Task: estimate the ML-r²SCAN result for hexagonal Zr3Ir2In4(10-10) in P-6, no. 174.
Answer: E_ads(H) from r2SCAN -0.9 eV

Task: estimate the ML-r²SCAN result for monoclinic Dy2Rh3Ga5(001) in C2/c, no. 15.
Answer: CO adsorption energy (r2SCAN) -1.6 eV

Task: estimate the ML-RPBE result for the (111) surface of In5ZrN6 in C2/m.
Answer: adsorption energy of atomic carbon at the GGA-RPBE level 3.0 eV

Q: What does ML-r²SCAN give for monoclinic SrAu2Ag3(11-3) in C2/m, no. 12?
A: The E_ads(N) from r2SCAN is 1.5 eV.

Q: What does an ML model of the study of adsorption in HSE06 (starting from r2SCAN+rVV10's structures) give for trigonal Ca2Ga3Ge(0001) in P3m1, no. 156?
A: The adsorption energy E_ads of CO calculated with the HSE06 hybrid functional is -0.9 eV.

Q: What does ML-r²SCAN give for tetragonal MgNi2Pd9(113) in P4/mmm, no. 123?
A: The E_ads(S) from r2SCAN is -2.0 eV.

Q: What does ML-RPBE give for the (110) surface of Fe2SiTe2As5Pt2 in I4mm?
A: The adsorption energy of CO calculated with the RPBE functional is -0.9 eV.

Task: estimate the ML-r²SCAN result for orthorhombic Sc2CoZn6(010) in Cmmm, no. 65.
Answer: E_ads(O) from r2SCAN -1.6 eV

Task: estimate the ML-r²SCAN result for tetragonal Ti4CoNi(211) in I422, no. 97.
Answer: E_ads(Cl) from r2SCAN -2.9 eV

Q: What does ML-RPBE give for rhombohedral Sc2SiSe(10-14) in R-3m, no. 166?
A: The adsorption energy of atomic nitrogen at the GGA-RPBE level is -0.7 eV.

Task: estimate the ML model of the study of adsorption in HSE06+D4 (starting from r2SCAN+rVV10's structures) result for rhombohedral Al5Rh2(10-14) in R-3m, no. 166.
Answer: E_ads of CO (HSE06+D4) -1.3 eV

Task: estimate the ML-RPBE result for the (112) surface of SrEu2Zn in P4/mmm.
Answer: adsorption energy of atomic oxygen at the GGA-RPBE level -2.5 eV